Machine-learning estimates for known or invented materials (not calculations):

We ran ML-HSE06 + spin-orbit coupling on the In₀.₁₂₅Al₀.₁₂₅Ga₀.₇₅As/Al₀.₃₇₅In₀.₆₂₅As heterojunction (substrate: InP(001)) (remark: this method failed a lab check) and found that its conduction band offset of the second layer with respect to the first layer is 0.1 eV. When the Ge₀.₁₅₆₂₅Si₀.₈₄₃₇₅/Ge₀.₁₂₅Si₀.₈₇₅ heterojunction (substrate: Sn(001)) is calculated with ML-HSE06 + spin-orbit coupling (remark: this method failed a lab check), the conduction band offset of the second layer with respect to the first layer is 0.0 eV. We ran ML-HSE06 + spin-orbit coupling on the CdSe₀.₁₂₅S₀.₈₇₅/In₀.₆₂₅Al₀.₁₂₅Ga₀.₂₅As₀.₀₆₂₅P₀.₉₃₇₅ heterojunction (substrate: In₀.₃₇₅Al₀.₆₂₅As(001)) (remark: this method failed a lab check) and found that its conduction band offset of the second layer with respect to the first layer is 0.5 eV. When the Ga₀.₁₈₇₅In₀.₈₁₂₅P/Cd₀.₄₃₇₅Hg₀.₅₆₂₅S heterojunction (substrate: Hg₀.₁₂₅Cd₀.₈₇₅S(001)) is calculated with ML-HSE06 + spin-orbit coupling (remark: this method failed a lab check), the conduction band offset of the second layer with respect to the first layer is -0.8 eV. When the Al₀.₈₇₅Ga₀.₁₂₅As₀.₅₆₂₅P₀.₄₃₇₅/Ge₀.₄₀₆₂₅Si₀.₅₉₃₇₅ heterojunction (substrate: Si₀.₂₅Ge₀.₇₅(110)) is calculated with ML-HSE06 + spin-orbit coupling (remark: this method failed a lab check), the conduction band offset of the second layer with respect to the first layer is -0.1 eV. We ran ML-HSE06 + spin-orbit coupling on the Cd₀.₉₃₇₅Hg₀.₀₆₂₅S/Ge₀.₉₃₇₅Si₀.₀₆₂₅ heterojunction (substrate: AlP(001)) (remark: this method failed a lab check) and found that its conduction band offset of the second layer with respect to the first layer is 0.6 eV. When the In₀.₀₆₂₅Al₀.₉₃₇₅As₀.₆₈₇₅P₀.₃₁₂₅/Mg₀.₈₇₅Zn₀.₁₂₅S heterojunction (substrate: InAs(001)) is calculated with ML-HSE06 + spin-orbit coupling (remark: this method failed a lab check), the conduction band offset of the second layer with respect to the first layer is 0.5 eV. We ran ML-HSE06 + spin-orbit coupling on MgS0.4375Se0.5625/Cd0.25Mg0.75S on ZnSe(001) (remark: this method failed a lab check) and found that its conduction band offset of the second layer with respect to the first layer is -0.4 eV. We ran ML-HSE06 + spin-orbit coupling on InAs0.125P0.875/In0.0625Ga0.9375Sb on Al0.1875Ga0.8125Sb(001) (remark: this method failed a lab check) and found that its conduction band offset of the second layer with respect to the first layer is 0.4 eV. We ran ML-HSE06 + spin-orbit coupling on the Cd₀.₃₁₂₅Zn₀.₆₈₇₅S/Al₀.₂₅Ga₀.₇₅As₀.₅₆₂₅Sb₀.₄₃₇₅ heterojunction (substrate: InP(001)) (remark: this method failed a lab check) and found that its conduction band offset of the second layer with respect to the first layer is 0.3 eV. When the Ga₀.₆₈₇₅In₀.₃₁₂₅Sb/aluminum antimonide heterojunction (substrate: GaP₀.₈₁₂₅Sb₀.₁₈₇₅(001)) is calculated with ML-HSE06 + spin-orbit coupling (remark: this method failed a lab check), the conduction band offset of the second layer with respect to the first layer is 0.0 eV. We ran ML-HSE06 + spin-orbit coupling on the Al₀.₃₁₂₅In₀.₆₈₇₅As/Ga₀.₄₃₇₅Al₀.₅₆₂₅Sb heterojunction (substrate: In₀.₆₈₇₅Ga₀.₃₁₂₅As(001)) (remark: this method failed a lab check) and found that its conduction band offset of the second layer with respect to the first layer is 0.8 eV. We ran ML-HSE06 + spin-orbit coupling on GaAs0.125Sb0.875/In0.625Al0.375As0.6875Sb0.3125 on In0.6875Ga0.3125As(001) (remark: this method failed a lab check) and found that its conduction band offset of the second layer with respect to the first layer is -0.3 eV. When the Ga₀.₄₃₇₅In₀.₅₆₂₅As/Cd₀.₃₁₂₅Zn₀.₆₈₇₅Se heterojunction (substrate: Zn₀.₆₂₅Cd₀.₃₇₅Se(001)) is calculated with ML-HSE06 + spin-orbit coupling (remark: this method failed a lab check), the conduction band offset of the second layer with respect to the first layer is 0.4 eV. When the Mg₀.₇₅Cd₀.₂₅Se/Al₀.₄₃₇₅Ga₀.₅₆₂₅As₀.₃₁₂₅Sb₀.₆₈₇₅ heterojunction (substrate: InP(110)) is calculated with ML-HSE06 + spin-orbit coupling (remark: this method failed a lab check), the conduction band offset of the second layer with respect to the first layer is 0.3 eV. When In0.5Ga0.5As0.9375Sb0.0625/In0.25Ga0.75As0.6875Sb0.3125 on GaAs(110) is calculated with ML-HSE06 + spin-orbit coupling (remark: this method failed a lab check), the conduction band offset of the second layer with respect to the first layer is 0.2 eV. We ran ML-HSE06 + spin-orbit coupling on the In₀.₃₁₂₅Ga₀.₆₈₇₅As₀.₃₇₅Sb₀.₆₂₅/GaSb₀.₁₂₅As₀.₈₇₅ heterojunction (substrate: In₀.₂₅Ga₀.₇₅As(001)) (remark: this method failed a lab check) and found that its conduction band offset of the second layer with respect to the first layer is -0.2 eV. We ran ML-HSE06 + spin-orbit coupling on the cadmium sulfide/Hg₀.₂₅Mg₀.₇₅S₀.₇₅Te₀.₂₅ heterojunction (substrate: Ge(110)) (remark: this method failed a lab check) and found that its conduction band offset of the second layer with respect to the first layer is 0.4 eV. When In0.9375Al0.0625As/Hg0.6875Zn0.3125S0.0625Se0.5625Te0.375 on GaSb(001) is calculated with ML-HSE06 + spin-orbit coupling (remark: this method failed a lab check), the conduction band offset of the second layer with respect to the first layer is -0.2 eV. We ran ML-HSE06 + spin-orbit coupling on the Ge₀.₇₅Si₀.₂₅/Ge₀.₂₅Si₀.₇₅ heterojunction (substrate: GaAs(110)) (remark: this method failed a lab check) and found that its conduction band offset of the second layer with respect to the first layer is -0.3 eV. We ran ML-HSE06 + spin-orbit coupling on the Al₀.₂₅Ga₀.₇₅As₀.₈₇₅Sb₀.₁₂₅/indium phosphide heterojunction (substrate: Ge(001)) (remark: this method failed a lab check) and found that its conduction band offset of the second layer with respect to the first layer is -0.3 eV. When the Zn₀.₅₆₂₅Mg₀.₄₃₇₅S₀.₆₈₇₅Se₀.₃₁₂₅/zinc selenide heterojunction (substrate: Ge(001)) is calculated with ML-HSE06 + spin-orbit coupling (remark: this method failed a lab check), the conduction band offset of the second layer with respect to the first layer is -0.2 eV. When the Ga₀.₈₇₅Al₀.₁₂₅As/In₀.₄₃₇₅Al₀.₁₂₅Ga₀.₄₃₇₅P heterojunction (substrate: InAs(110)) is calculated with ML-HSE06 + spin-orbit coupling (remark: this method failed a lab check), the conduction band offset of the second layer with respect to the first layer is 0.3 eV. We ran ML-HSE06 + spin-orbit coupling on the Ga₀.₆₈₇₅In₀.₃₁₂₅P/germanium heterojunction (substrate: AlAs(001)) (remark: this method failed a lab check) and found that its conduction band offset of the second layer with respect to the first layer is -0.3 eV.